Task: estimate the ML-r²SCAN+rVV10 result for a W (110) coating on La2O3 (0001) (remark: this method failed a lab check).
Answer: work of separation 1.62 J/m2

Task: estimate the ML-DFT (r2SCAN) result for the (112) surface of Ac4In2O (space group I4/mmm).
Answer: WF 2.99 eV

Task: estimate the ML-DFT (r2SCAN) result for bismuth niobate (10-10) (space group P3121) (from the bulk band edges).
Answer: ionization energy 7.58 eV

Task: estimate the ML-r²SCAN+rVV10 result for Ag2ScPrSe2S2 (space group C2).
Answer: average linear thermal expansion coefficient at 300 K 12.4 ppm/°C